Values estimated by a neural network for known or invented materials (not calculations):

A (11-1) slab of monoclinic BiInSeS2 (P21/m, monoclinic) was studied in ML-r2SCAN+rVV10, where its ionization potential equals 5.9 eV.
A (120) slab of orthorhombic KMgBiMoO6 (Pna21, orthorhombic) was studied in ML-r2SCAN meta-GGA, where its ionization potential equals 5.6 eV.
Within ML-r2SCAN+rVV10, a (10-14) slab of rhombohedral Mg3VO4 (R-3m, rhombohedral) is found to have an ionization potential of 2.0 eV.
Within ML-r2SCAN meta-GGA, the (001) surface of CsTlSe (Pnma) is found to have an ionization potential of 3.5 eV.
Within ML-GGA-PBEsol, a (100) slab of tetragonal YBiV2O8 (I-4, tetragonal) is found to have an ionization potential of 7.3 eV.
A (001) slab of monoclinic Li2ScAlS4 (C2, monoclinic) was studied in ML-r2SCAN+rVV10, where its ionization potential equals 5.0 eV.
A (010) slab of orthorhombic Li4SnO4 (Cmcm, orthorhombic) was studied in ML-r2SCAN meta-GGA, where its ionization potential equals 5.8 eV.
Within ML-r2SCAN meta-GGA, a (0001) slab of rhombohedral BaSbO3 (R-3, rhombohedral) is found to have an ionization potential of 3.6 eV.
A (100) slab of tetragonal Sr5PdHf4O14 (P4/m, tetragonal) was studied in ML-r2SCAN+rVV10, where its ionization potential equals 4.7 eV.
A (001) slab of orthorhombic Cu(NO3)2 (Pbca, orthorhombic) was studied in ML-r2SCAN+U+rVV10, where its ionization potential equals 8.0 eV.
Within ML-r2SCAN+rVV10, a (201) slab of monoclinic Na6Bi2O (C2/c, monoclinic) is found to have an ionization potential of 2.7 eV.
The (100) surface of FeB2 (Pnma) was studied in ML-r2SCAN meta-GGA, where its ionization potential equals 5.3 eV.